Estimated by a model fitted to DFT

{"formula": "Hf3Ge (100) deposited on Ba3GeO (010)", "xc": "surrogate r²SCAN+rVV10", "remark": "this method failed a lab check: work of separation", "work per unit area to separate the interface into two free surfaces [J m⁻²]": 1.5}
{"formula": "PtCoO2 (0001) deposited on Rb2Se (110)", "xc": "surrogate r²SCAN+rVV10", "remark": "this method failed a lab check: work of separation", "work per unit area to separate the interface into two free surfaces [J m⁻²]": 1.7}
{"formula": "P-31c Ti6O(0001) on I4/mcm Nb5Si3(110)", "xc": "surrogate r²SCAN+rVV10", "work per unit area to separate the interface into two free surfaces [J m⁻²]": 4.9}
{"formula": "Ni3P (110) deposited on Cr3C2 (101)", "xc": "surrogate r²SCAN+rVV10", "work per unit area to separate the interface into two free surfaces [J m⁻²]": 3.5}
{"formula": "Zr3O (10-11) deposited on ZnGeP2 (100)", "xc": "surrogate r²SCAN+rVV10", "remark": "this method failed a lab check: work of separation", "work per unit area to separate the interface into two free surfaces [J m⁻²]": 3.3}
{"formula": "TmOI (001) deposited on monoclinic Ga2O3 (100)", "xc": "surrogate r²SCAN+rVV10", "work per unit area to separate the interface into two free surfaces [J m⁻²]": 0.3}
{"formula": "Ta2Ni (101) deposited on ScGe (001)", "xc": "surrogate r²SCAN+rVV10", "work per unit area to separate the interface into two free surfaces [J m⁻²]": 3.4}
{"formula": "P63/mmc MoTe2(0001) on R-3m TlBiS2(10-11)", "xc": "surrogate r²SCAN+rVV10", "work per unit area to separate the interface into two free surfaces [J m⁻²]": 0.3}
{"formula": "Pm-3m ThRh3(100) on Pm-3m PaIr3(100)", "xc": "surrogate r²SCAN+rVV10", "work per unit area to separate the interface into two free surfaces [J m⁻²]": 6}
{"formula": "NdHg (100) deposited on Ca (110)", "xc": "surrogate r²SCAN+rVV10", "work per unit area to separate the interface into two free surfaces [J m⁻²]": 1.7}
{"formula": "Ti (10-11) deposited on tetragonal HfO2 (101)", "xc": "surrogate r²SCAN+rVV10", "remark": "this method failed a lab check: work of separation", "work per unit area to separate the interface into two free surfaces [J m⁻²]": 2.6}
{"formula": "Fm-3m Al(111) on R-3m RbHoO2(10-11)", "xc": "surrogate r²SCAN+rVV10", "remark": "this method failed a lab check: work of separation", "work per unit area to separate the interface into two free surfaces [J m⁻²]": 0.5}